Machine-learning estimates, not calculations

Fddd TiGe2(001) on F-43m GaN(110) / ML-predicted r2SCAN+rVV10 (remark: this method failed a lab check: work of separation) / ideal work of separation 2.2 J m⁻²
I4/mcm Ta5Si3(101) on Cmcm ZrSi(001) / ML-predicted r2SCAN+rVV10 / ideal work of separation 4.4 J m⁻²
Pnma IrSi(101) on Fm-3m Pt(111) / ML-predicted r2SCAN+rVV10 / ideal work of separation 4.1 J m⁻²
Nb2B3(010) on top of PtS(110) / ML-predicted r2SCAN+rVV10 (remark: this method failed a lab check: work of separation) / ideal work of separation 3.8 J m⁻²
PtIn2(110) on top of CdTe(110) / ML-predicted r2SCAN+rVV10 (remark: this method failed a lab check: work of separation) / ideal work of separation 1 J m⁻²
Pd(110) on top of GaPO4(10-12) / ML-predicted r2SCAN+rVV10 (remark: this method failed a lab check: work of separation) / ideal work of separation 1.6 J m⁻²
Mg(0001) on top of LaCuO2(11-20) / ML-predicted r2SCAN+rVV10 (remark: this method failed a lab check: work of separation) / ideal work of separation 0.8 J m⁻²
Mg(0001) on Si-ended RuSi(111) (caesium chloride structure) / ML-predicted r2SCAN+rVV10 (remark: this method has passed no lab check, and failed one on pairs that react) / ideal work of separation 2.1 J m⁻²